A machine-learned model estimated all of the following values to approximate the stated functional; they are not calculations or measurements. Some random noise has been added.

Evaluating the trapping energy (energy released when the neutral cluster binds one more neutral interstitial) for diamond cubic Si (Fd-3m) containing a single fluorine interstitial attached to a vacancy with four In on neighbouring lattice sites with ML-predicted HSE06 gives about 1.73 eV.
For an extra zirconium atom between lattice sites added to a vacancy decorated with one As on adjacent substitutional sites in diamond-cubic Ge (Fd-3m), ML-predicted HSE06 gives the capture energy (drop in energy on adding one neutral interstitial to the neutral cluster) as about 2.8 eV.
The short answer is that the ML-predicted HSE06 association energy (neutral defects, isolated defects minus complex) for a nearest-neighbor Zn_Si–Pd_Si pair in zinc blende Si0.5Ge0.5 (ordered alloy) is 0.2 eV.
Based on ML-predicted HSE06, the interstitial binding energy (relative to the existing neutral cluster and a distant neutral interstitial, positive if bound) for carbon at an interstitial site bound to the vacancy-centred B4V cluster in diamond cubic silicon is estimated at about 2.4 eV.
The value we adopt for the ML-predicted HSE06 pair binding energy (neutral pair from neutral constituents, energy cost of separating the pair) of an indium–rhenium defect pair (InSi–ReSi) in zincblende Si0.5Ge0.5 (an ordered alloy) is 0.6 eV.
For an interstitial sodium atom bound to a single Sn2V defect in diamond cubic elemental silicon (Fd-3m, No. 227), the ML-predicted HSE06 trapping energy (energy released when the neutral cluster binds one more neutral interstitial) is 1.88 eV.
Note on the Be–F complex (Be_Ge–F_Ge) in α-germanium: Eb (neutral pair from neutral constituents, > 0 is attractive) with ML-predicted HSE06 is 1.59 eV.
The short answer is that the ML-predicted HSE06 interstitial trapping energy for an extra nitrogen atom between lattice sites bound to a vacancy decorated with one S on adjacent substitutional sites in diamond-cubic Ge (Fd-3m, cubic) (remark: all defects neutral) is 3.66 eV.
ML-predicted HSE06 puts the interstitial detachment energy (cost of moving the added interstitial far from the cluster, all species neutral) for an extra hydrogen atom between lattice sites bound to a dopant-vacancy complex of composition SbV in diamond-cubic germanium at 1.83 eV.
The table lists the ML-predicted HSE06 binding energy (positive if they attract) (between neutral defects) for a defect pair of a substitutional Se atom and a substitutional Ru atom in silicon (Si) as 2.20 eV.
Result for the vacancy-centred Sn2BV cluster in diamond-cubic Ge (Fd-3m), ML-predicted HSE06 level, total binding energy (energy released on assembling the neutral cluster from isolated neutral defects): about 1.14 eV.
